Estimates for ideal, clean interfaces

compound, functional, remark, work of separation W_sep [J/m^2]
I4/mmm Bi2O2Se(112) on Pnma Sr2Sn(101), estimated r²SCAN+rVV10, -, 2.02
YSF(0001) grown on Bi₂O₂Te(101), estimated r²SCAN+rVV10, -, 0.79
Ta(110) on Si-ended Mo5Si3(110) (W5Si3 structure), estimated r²SCAN+rVV10, "this method has passed no lab check, and failed one on pairs that react", 4.51
P63/m Ti3Se4(10-10) on P4/nmm InBi(001), estimated r²SCAN+rVV10, -, 0.82
TbMg(111) grown on NaN₃(011̄2), estimated r²SCAN+rVV10, this method failed a lab check: work of separation, 1.2
CdP₂(100) grown on Ba₂BiSbO₆(112̄0), estimated r²SCAN+rVV10, -, 0.77
Cu(110) grown on CuCrO₂(11̄02), estimated r²SCAN+rVV10, this method failed a lab check: work of separation, 1.53
Zr(0001) grown on Cs₂ZrCl₆(111), estimated r²SCAN+rVV10, this method failed a lab check: work of separation, 0.6